Surrogate-model predictions for known or invented materials (not first-principles results):

ML-PBEsol run on monoclinic MnV₂Co₂O₇ (manganese vanadium cobalt oxide) (Cm, monoclinic) finished: static dielectric constant ε0 = 19.3
ML-r²SCAN run on Pt3CuZn2 (P-3m1), (0001) surface finished: work function φ = 4.95 eV
ML-r²SCAN run on tetragonal BGaS₄Sn (P4̄2m, tetragonal), 300 K finished: kL (no isotope scattering) = 2.26 W m⁻¹ K⁻¹
ML-r²SCAN run on Sc4Co3Ga (P4/mmm), (113) surface finished: surface energy γ = 1.86 J/m^2
ML-r²SCAN run on glassy Ni₅₃Co₃₉P₈ (at.%) (remark: a learned potential made the glass; the modulus is about 15% above a fully relaxed glass's) finished: Young's modulus (Y) = 136 GPa
ML-r2SCAN+rVV10 run on two-layer RhPdO₄ slab (remark: this method failed a lab check) finished: ideal work of separation = 0.501 J/m^2
ML-HSE06 run on orthorhombic MgBe₂H₆ (magnesium beryllium hydride) (Ibam, orthorhombic) finished: estimated band gap Eg = 5.90 eV
ML-r2SCAN+rVV10 with HSE06 band edges run on CuBSe₂(110) covered by Nb₂Se₃(101̄) (remark: this method failed a lab check) finished: Schottky barrier height for electrons = 1.57 eV